Surrogate-model predictions

At the ML-HSE06 level, an Al atom occupying a Hf lattice site neighboring an In atom occupying a Hf lattice site in ferroelectric orthorhombic HfO2 (remark: shallow levels aren't counted) shows a charge-state transition level (+/0) referenced to the VBM of 0.48 eV.
At the ML-HSE06 level, an O atom occupying a P lattice site neighboring a Mn interstitial in InP (remark: shallow levels aren't counted) shows a charge-state transition level (+/0) referenced to the VBM of 0.9 eV.
According to estimated HSE06, Ge on Mg's site next to interstitial C in MgO [Fm-3m] (remark: shallow levels aren't counted) has a charge-state transition level (+/0) referenced to the VBM of 3.87 eV.
At the ML-predicted HSE06 level, Hf on Cd's site next to Se on Te's site in zinc-blende CdTe [F-43m] (remark: shallow levels aren't counted) shows a charge-state transition level (2+/0) referenced to the VBM of 1.39 eV.